compound  space group  system  theory  remark  result
TiVMoB₆ (titanium vanadium molybdenum boride)  No. 183  (101̄0) slab  ML-DFT (r2SCAN)  -  surface energy per unit area 2.86 J/m²
amorphous Ta94Zr6 oxide  -  -  ML-r2SCAN+rVV10  a learned potential made the glass  elastic modulus 94 GPa
SrRu2As2  I4/mmm  As and Ru on each other's sites, charge: 0  ML-DFT (r2SCAN)  -  close anti-site pair energy 4.73 eV
BaSr₃Ce₄Te₄O₂₄  No. 2  -  ML-DFT (r2SCAN)  without LO-TO splitting  top zone-centre optical mode 764 cm⁻¹
Zn3Cu2Ni3Se8  P1  -  ML-hybrid DFT (HSE06)  -  estimated energy gap 0.10 eV
MnAsO₄  No. 15  -  ML-r2SCAN+U  -  shear modulus of elasticity 48.5 GPa
Fm-3m SrCl2(111) on Fd-3m Ge(111)  -  -  ML-r2SCAN+rVV10 with HSE06 band edges  -  valence band step from Ge to SrCl₂ -3.73 eV
c-BN (110)/Ti₂AlC interface  -  -  ML-DFT (r2SCAN)  -  specific interface energy γi 1.35 J/m²